ML estimates (not first-principles results):

[ML-r2SCAN+rVV10] Ca4Sb2O(001) (I4/mmm) with a CoPt(100) (P4/mmm) overlayer (remark: this method failed a lab check): work of separation W_sep = 2.05 J m⁻²
[ML-r2SCAN+rVV10] K2SrNpTe4 (P2/m): hole effective mass = 1.17 mₑ
[ML-r2SCAN] BMo4Si3 (I4/mcm): rigidity modulus = 142 GPa
[ML-r2SCAN+rVV10] C10H12O2 (P-1): me* = 4.2 mₑ
[ML-r2SCAN+rVV10] C15H19NO4S (P21): me* = 7.5 mₑ
[ML-r2SCAN+rVV10] NiNb8PTe8 (Pba2): free-carrier plasma frequency = 1.66 eV
[ML-r2SCAN+rVV10] amorphous PbO-Ga2O3-TiO2 (molar ratio 56.5:17.6:25.9) (remark: a learned potential made the glass): formation energy = -2.05 eV/atom
[ML-HSE06 + SOC] junction between Zn0.3125Mg0.6875S0.625Se0.375 and Al0.3125Ga0.6875As0.75Sb0.25, strained to GaAs (110) (remark: this method failed a lab check): valence band lineup (Zn0.3125Mg0.6875S0.625Se0.375 measured from Al0.3125Ga0.6875As0.75Sb0.25) = -2.22 eV